Read every value below as a machine-learned estimate of what the stated method would give, not as a calculation or measurement. Some random noise has been added.

The binding energy E$_{b}$ (energy cost of separating the pair) for neutral defects for Sc on the Si site next to an interstitial Ta atom in 4H-SiC (P6$_{3}$mc), according to ML-predicted HSE06, is 2.9 eV.
Within the ML-predicted r2SCAN approximation, the relaxed separation work (lower of the values for leaving the impurity on the film or on the substrate) for the interface between Au(001) and rhombohedral trifluoride-type AlF<sub>3</sub>(01-12) containing oxygen at 0.35 monolayer coverage (remark: not checked against measurements) takes the value 0.7 J m⁻².
With exchange and correlation described by ML-predicted r2SCAN, the interface segregation energy (referenced to the dopant inside the semiconductor, negative if the best interface site attracts it) for selenium at a site normally held by Si at the interface that Si(001) forms with LaCu<sub>2</sub> (remark: an idealized interface) is about -3.1 eV.
Modelling a complex of one vacancy and two Te on adjoining lattice sites in diamond cubic Si with palladium at an interstitial site attached (remark: all defects neutral) with ML-predicted HSE06, one finds that the stepwise interstitial binding energy is about 2.6 eV.
System: Pd(111)/tungsten carbide-type MoC(10-10) with 7.3 atoms/nm² of sulfur between film and substrate (remark: this method has passed no lab check, and failed one on pairs that react); functional: ML-predicted r2SCAN+rVV10; relaxed work of separation (cost per unit area of detaching the film, with the impurity on the more favourable face): about 1.5 J m⁻².
